Estimated by a model fitted to DFT

ML-r²SCAN+rVV10 run on ScSe(100) deposited on Bi2TeO5(100) (remark: this method failed a lab check: work of separation) finished: work of separation = 0.98 J/m²
ML-r²SCAN+rVV10 run on Im-3m Na(110) on Pm-3n Nb3Ge(100) finished: work of separation = 1.24 J/m²
ML-r²SCAN+rVV10 run on KErS2(10-14) deposited on TlBr(110) finished: work of separation = 0.52 J/m²
ML-r²SCAN+rVV10 run on NbP(103) deposited on BaB2Se6(001) (remark: this method failed a lab check: work of separation) finished: work of separation = 0.4 J/m²